| Formula | Symmetry | Case | Method | Remark | Result |
|---|---|---|---|---|---|
| BiHoO3 | P2/c | - | ML-r2SCAN shifted to the HSE06 gap | - | efficiency of an ideal solar cell 0.5 μm thick by direct absorption 0.2 % |
| Zr4ZnAgPd2 | P4/mmm | - | ML-r2SCAN meta-GGA | - | reflectance (550 nm) 51.1 % |
| ZrY2Sc2 | P4/mbm | - | ML-r2SCAN meta-GGA | - | cohesive energy 4.28 eV/atom |
| Ba2WZn4As3 | P-4m2 | - | ML-r2SCAN meta-GGA | - | interband ε2 (0.5 eV) 15.8 |
| Rh2InGa3 | P-4m2 | - | ML-r2SCAN meta-GGA | - | lowest plasma frequency 5.09 eV |
| InCoF6 | R-3 | at 300 K | ML-r2SCAN meta-GGA | - | four phonon percent of heat carrying phonons scattering 11.4 |
| (10-11) Mg3(BS3)As surface | P6_3/mmc | from the bulk band edges | ML-r2SCAN meta-GGA | - | electron affinity 3.07 eV |
| Zn8Mn8O21 | Pm | - | ML-r2SCAN meta-GGA | - | Curie Weiss temperature -72 K |
| ordered In0.25Ga0.25Al0.5N | Pmn2_1 | - | ML-r2SCAN+rVV10 | - | distance to the next valence band 0.006 eV |
| MgGa2Cr3O8 | Cm | - | ML-r2SCAN+U | - | distance to the next conduction band of its spin 0.20 eV |
| Ti8FeRh3 | P4/mmm | - | ML-r2SCAN meta-GGA | - | Debye temperature 475 K |
| GaTi2SiN5 | C2221 | - | ML-r2SCAN meta-GGA | - | Young's modulus 297 GPa |
| C8H8Br2O2 | P2_1/c | - | ML-r2SCAN meta-GGA | - | hydrostatic bulk modulus 11 GPa |
| CsTiSeF6 | Imma | - | ML-HSE06, on the structure from r2SCAN+U, of the electrons alone, at long wavelengths | - | birefringence 0.129 |
| Te0.42Ge0.31As0.22S0.05 glass | - | - | ML-r2SCAN+rVV10 | a learned potential made the glass | mean bond length 2.579 Å |
| Y2Bi4S9 | P-3c1 | - | ML-r2SCAN shifted to the HSE06 gap with spin–orbit coupling | - | refractive index at 589 nm 4.01 |
| Ag2CuAsSe4 | I-4 | - | ML-r2SCAN meta-GGA | - | hydrostatic bulk modulus 55 GPa |
| BiZr3N2 | P6_3/mmc | - | ML-r2SCAN meta-GGA | - | lowest plasma frequency 3.94 eV |
| Li2SrSe2 | P-3m1 | - | ML-r2SCAN+rVV10 shifted to the HSE06 gap | - | predicted onset above band gap 0.467 eV |
| Na6OsN4 | P42/nmc | - | ML-r2SCAN meta-GGA | - | electron density of states mass 7.1 m_e |
| Rh (001) on Ta-terminated TaN (10−12) (tungsten carbide structure) | - | - | ML-r2SCAN+rVV10 | this method failed a lab check | contact angle 37 degrees |
| InMg4Ag | Pmma | - | ML-r2SCAN meta-GGA | - | reflectance (450 nm) 82.8 % |
| ZrAl2 | P6/mmm | - | ML-r2SCAN meta-GGA | - | vibrational free energy (100 K) 43.4 meV/atom |
| MnZn2RePt9 | Imm2 | - | ML-r2SCAN meta-GGA | - | states at Fermi level with spin-orbit coupling 0.632 per eV per atom |